Surrogate-model predictions (not first-principles results):

Task: estimate the ML-r2SCAN result for a neutral O vacancy in Pb4SiTi3O12 (I4mm) (O-rich).
Answer: defect formation energy 5.05 eV

Q: What does ML-r2SCAN+rVV10 give for neutral v_Te in CsBiMgTe₃ (P2₁/m) (under tellurium-rich conditions)?
A: The defect formation energy is 2.08 eV.

Task: estimate the ML-r2SCAN result for neutral v_O in KPrO₂ (R3̄m) (under oxygen-rich conditions).
Answer: defect formation energy 6.88 eV

Task: estimate the ML-r2SCAN result for neutral v_Pt in Ho₅Pt₂Te₂ (Cmce) (under platinum-rich conditions).
Answer: defect formation energy 3.67 eV

Task: estimate the ML-r2SCAN result for neutral v_Al in Mn₇AlCr₂B₅ (Imma) (under aluminum-rich conditions).
Answer: defect formation energy 2.54 eV

Q: What does ML-r2SCAN+rVV10 give for neutral v_Te in Ag₂TiTe₃ (Imm2) (under tellurium-rich conditions)?
A: The defect formation energy is 1.85 eV.

Task: estimate the ML-r2SCAN result for neutral v_Co in Co₂₁Ge₂C₆ (Fm3̄m) (under cobalt-rich conditions).
Answer: defect formation energy 0.56 eV

Q: What does ML-r2SCAN give for a neutral N vacancy in TiV2PdN (P4/mmm) (N-rich)?
A: The defect formation energy is 3.96 eV.

Task: estimate the ML-r2SCAN result for neutral v_H in C₁₁H₁₁NO₅ (P1̄) (under hydrogen-rich conditions).
Answer: defect formation energy 1.94 eV

Task: estimate the ML-r2SCAN result for neutral v_Mn in LaMnB₄ (Pbam) (under manganese-rich conditions).
Answer: defect formation energy 2.30 eV

Task: estimate the ML-r2SCAN+U result for neutral v_Cu in Ba₃CuNb₂O₉ (barium copper niobate) (P3̄m1) (under copper-rich conditions).
Answer: defect formation energy 2.63 eV

Q: What does ML-r2SCAN give for neutral v_Ba in BaCu₂Au₃ (P6/mmm) (under barium-rich conditions)?
A: The defect formation energy is 2.77 eV.